Neural-network predictions for materials that may not exist.

When O vacancy in In2Cr3O12 (R-3) is calculated with ML-r2SCAN with HSE06 band edges (remark: further charges may be stable), the (0/+) level relative to the valence band maximum is 3.43 eV.
We ran ML-r2SCAN+rVV10 with HSE06 band edges on ZnP$_{2}$(001) covered by K$_{2}$SnCl$_{6}$(111) and found that its hole barrier from the film into the substrate is -2.79 eV.
We ran ML-r2SCAN on Ga2SnPbI2O12 (P-1) (remark: without LO-TO splitting) and found that its highest Γ-point phonon frequency is 786 1/cm.
We ran ML-RPBE on the hexagonal TiNiC$_{2}$(10$\bar{1}$0) surface (P6$_{3}$/mmc) and found that its RPBE adsorption energy of N is -0.48 eV.
When triclinic C$_{15}$H$_{9}$N$_{3}$O$_{2}$ (P$\bar{1}$) (temperature: 300 K) is calculated with ML-r2SCAN+rVV10, the isotopically pure lattice thermal conductivity is 1.96 W m⁻¹ K⁻¹.
We ran ML-r2SCAN and r2SCAN+rVV10 on orthorhombic Ca$_{3}$NiTe$_{4}$ (Cmmm) and found that its high-frequency relative permittivity is 8.7.
We ran ML-r2SCAN on hexagonal CaPtO$_{3}$ (P6$_{3}$mc) (temperature: 300 K) and found that its isotopically pure lattice thermal conductivity is 20.6 W m⁻¹ K⁻¹.
We ran ML-HSE06+SOC on an In$_{0.0625}$Ga$_{0.9375}$As$_{0.875}$P$_{0.125}$/In$_{x}$Ga$_{1-x}$As (x = 0.875) heterostructure on GaAs(110) (remark: this method failed a lab check) and found that its electron barrier from the first layer into the second layer is -0.47 eV.